{"formula": "monoclinic Ga₂O₃(100) on top of hexagonal ZnS(101̄0) [4H polytype]", "xc": "ML-r2SCAN+rVV10 with HSE06 band edges", "valence band offset of Ga₂O₃ with respect to ZnS [eV]": -1.85}
{"formula": "Mg0.375Cd0.0625Zn0.5625O/In0.1875Al0.8125N on GaN(0001)", "xc": "ML-HSE06 + SOC", "remark": "this method failed a lab check", "valence band offset of Mg₀.₃₇₅Cd₀.₀₆₂₅Zn₀.₅₆₂₅O with respect to In₀.₁₈₇₅Al₀.₈₁₂₅N [eV]": 0.08}
{"formula": "(1 1 1)-oriented Ba₂PtCu surface", "sg": "No. 38", "xc": "ML-r2SCAN+rVV10", "surface energy σ [J m⁻²]": 0.56}
{"formula": "tetragonal Sn(101) on top of cubic V₃Ge(100)", "xc": "ML-r2SCAN+rVV10", "remark": "this method failed a lab check", "separation work [J m⁻²]": 2.63}
{"formula": "SnTeO₄F₂", "sg": "No. 14", "case": "F on the Sn site (FSn)", "xc": "ML-r2SCAN with HSE06 band edges", "remark": "further charges may be stable", "charge-state transition level (+/0) referenced to the VBM [eV]": 1.42}
{"formula": "Li₂Ti₃Pd₂MgIn₃", "sg": "No. 44", "xc": "ML-GW (G0W0 from r2SCAN)", "estimated electronic band gap [eV]": 0.49}
{"formula": "Na₃Zn₈BiAuIO₁₅", "sg": "No. 160", "xc": "ML-r2SCAN+rVV10", "rigidity modulus [GPa]": 38.8}
{"formula": "W₃Ga–a-ZrO₂ interface", "xc": "ML-r²SCAN", "remark": "a learned potential made the glass", "ideal work of separation with unrelaxed surfaces [J m⁻²]": 1.61}
{"formula": "amorphous Al₀.₄₈Si₀.₃₁Y₀.₂₁O₁.₆₅₅", "xc": "ML-HSE", "remark": "a learned potential made the glass", "estimated E_g including tail states [eV]": 5.57}
{"formula": "VWNiPt3", "sg": "Pmmn", "case": "Pt and W on each other's sites, charge: 0", "xc": "ML-r²SCAN", "swap energy ΔE_swap for two nearby atoms [eV]": 0.93}
{"formula": "(1 1 1)-oriented MgScPWC₂N₂ surface", "sg": "No. 63", "xc": "ML-r²SCAN", "ionization potential (IP) [eV]": 4.18}
{"formula": "amorphous silicon scandium oxynitride (Sc/(Si+Sc) = 0.08, N/(N+O) = 0.08)", "xc": "ML-HSE", "remark": "a learned potential made the glass", "estimated E_g including tail states [eV]": 5.09}
{"formula": "(1 1 3)-oriented Hf₇InC₂NO₂ surface", "sg": "No. 123", "xc": "ML-r²SCAN", "E_ads(N) from r2SCAN [eV]": -3.04}
{"formula": "Cu₃Au(111) coating on BeO(101̄0) (wurtzite structure)", "xc": "ML-r2SCAN+rVV10 with HSE06 band edges", "Φ_Bn [eV]": 5.48}
{"formula": "(1 0 0)-oriented Y₇In₈Ni₁₂Pt₅ surface", "sg": "No. 12", "xc": "ML-r²SCAN", "E_ads(O) from r2SCAN [eV]": -1.79}
{"formula": "amorphous Sn₀.₇₄Al₀.₂Mg₀.₀₆O₁.₈₄", "xc": "ML-r2SCAN+rVV10", "remark": "a learned potential made the glass", "Young modulus [GPa]": 137}
{"formula": "Pb₆MoO₆(BO₃)₂", "sg": "No. 63", "xc": "ML-r2SCAN+rVV10", "remark": "without LO-TO splitting", "highest Γ-point phonon frequency [cm-1]": 1327}
{"formula": "rhombohedral CuAlO₂(011̄2) on top of tetragonal NiF₂(110), lattice match 2", "xc": "ML-r2SCAN+rVV10 with HSE06 band edges", "valence band offset of CuAlO₂ with respect to NiF₂ [eV]": 2.67}
{"formula": "(1 0 1)-oriented ZrVSi surface", "sg": "No. 62", "xc": "ML-r²SCAN", "work function φ [eV]": 3.61}
{"formula": "(0 0 1)-oriented BaCu₂Zn₉ surface", "sg": "No. 141", "xc": "ML-RPBE", "adsorption energy of atomic hydrogen at the GGA-RPBE level [eV]": -0.09}
{"formula": "AlP/AlSb interface, pseudomorphic on ZnSe(001)", "xc": "ML-HSE06 + SOC", "remark": "this method failed a lab check", "valence band offset of AlP with respect to AlSb [eV]": -1.59}
{"formula": "Ti₂AlN contact on diamond(100)", "xc": "ML-r2SCAN with HSE06 band edges", "remark": "this method failed a lab check", "Φ_Bn [eV]": 3.85}
{"formula": "Mg₂Si₅O₁₂", "sg": "No. 21", "case": "at 300 K", "xc": "ML-r²SCAN", "lattice thermal conductivity κ_pure of isotopically pure material [W/m-K]": 3.05}
{"formula": "Nb6Ga3N2", "sg": "P-31m", "case": "(10-11) surface", "xc": "ML-GGA-PBEsol", "surface energy σ [J m⁻²]": 2.22}